Machine-learning estimates, not calculations

We ran ML-HSE06 on Be on the Hf site paired with a Li_i interstitial in monoclinic HfO2 and found that its charge-conserving binding energy for Be_Hf(-2) + Li_i(+1) → Be_Hf–Li_i(-1) is 1.81 eV.
When an Ag_Ge substitution paired with nitrogen at a germanium site in germanium is calculated with surrogate HSE06, the binding energy (attraction positive) for Ag_Ge(-1) + N_Ge(0) → Ag_Ge–N_Ge(-1) is 1.65 eV.
We ran ML-predicted HSE06 on gallium on the carbon site paired with magnesium in place of one silicon atom in 4H-SiC and found that its fixed-charge binding energy for Ga_C(+1) + Mg_Si(+1) → Ga_C–Mg_Si(+2) is 2.12 eV.
When the first-neighbour pair formed by Mg at a site normally held by Si and the Zn_Si substitutional defect in diamond cubic Si [Fd-3m] is calculated with estimated HSE06, the association energy for Mg_Si(0) + Zn_Si(-1) → Mg_Si–Zn_Si(-1) is 1.78 eV.